Output of a DFT surrogate for real and hypothetical materials (not first-principles results):

1. Bi4CuSr3Sb2O19 (space group No. 33): ML-r2SCAN elastic stiffness C66 51.1 GPa
2. Ba4SnAs4 (barium tin arsenide) (space group No. 137): ML-r²SCAN+rVV10 elastic stiffness C66 27.2 GPa
3. TiV2S4 (titanium vanadium sulfide) (space group No. 12): ML-r2SCAN elastic stiffness C66 57.1 GPa
4. InRh2Zn3 (space group P21/m): ML-r2SCAN elastic stiffness C66 59.8 GPa